{"compound": "a-Sc0.6Hf0.4O1.7", "method": "ML-r²SCAN", "remark": "a learned potential made the glass", "DC dielectric constant": 20.2}
{"compound": "a-Zn0.43Sn0.41Ga0.16O1.49", "method": "ML-r²SCAN", "remark": "a learned potential made the glass", "DC dielectric constant": 14.1}
{"compound": "a-In0.69Ga0.2Sn0.11O1.56", "method": "ML-r²SCAN", "remark": "a learned potential made the glass", "DC dielectric constant": 15.3}
{"compound": "a-Zn0.56N0.44 (2.627 g/cm3)", "method": "ML-r²SCAN", "remark": "a learned potential made the glass", "DC dielectric constant": 15.5}
{"compound": "a-Zr0.25Te0.32Se0.43", "method": "ML-r²SCAN", "remark": "a learned potential made the glass", "DC dielectric constant": 22.1}
{"compound": "amorphous As27Si28Te28Se17", "method": "ML-r²SCAN", "remark": "a learned potential made the glass", "DC dielectric constant": 10.9}
{"compound": "amorphous silicon germanium zirconium oxynitride (Ge/(Si+Ge+Zr) = 0.42, Zr/(Si+Ge+Zr) = 0.04, N/(N+O) = 0.33)", "method": "ML-r²SCAN", "remark": "a learned potential made the glass", "DC dielectric constant": 6.89}
{"compound": "amorphous Ca47Sn40Ge13 oxynitride with 6% N", "method": "ML-r²SCAN", "remark": "a learned potential made the glass", "DC dielectric constant": 13.6}
{"compound": "amorphous Mo79Si12Mg9 oxide", "method": "ML-r²SCAN", "remark": "a learned potential made the glass", "DC dielectric constant": 10.8}
{"compound": "a-Ti0.57Si0.43O2", "method": "ML-r²SCAN", "remark": "a learned potential made the glass", "DC dielectric constant": 11.2}
{"compound": "a-Hf0.46Al0.28In0.26O1.73", "method": "ML-r²SCAN", "remark": "a learned potential made the glass", "DC dielectric constant": 15.5}
{"compound": "amorphous silicon lanthanum oxynitride (La/(Si+La) = 0.03, N/(N+O) = 0.35)", "method": "ML-r²SCAN", "remark": "a learned potential made the glass", "DC dielectric constant": 6.01}
{"compound": "amorphous hafnium magnesium oxynitride (Mg/(Hf+Mg) = 0.15, N/(N+O) = 0.05)", "method": "ML-r²SCAN", "remark": "a learned potential made the glass", "DC dielectric constant": 19.0}
{"compound": "amorphous Al65Ca15Zr12Si8 oxynitride with 50% N", "method": "ML-r²SCAN", "remark": "a learned potential made the glass", "DC dielectric constant": 12.1}
{"compound": "amorphous Al41Mg36Nb23 oxide", "method": "ML-r²SCAN", "remark": "a learned potential made the glass", "DC dielectric constant": 12.5}
{"compound": "a-Ga0.17As0.44Se0.39", "method": "ML-r²SCAN", "remark": "a learned potential made the glass", "DC dielectric constant": 14.0}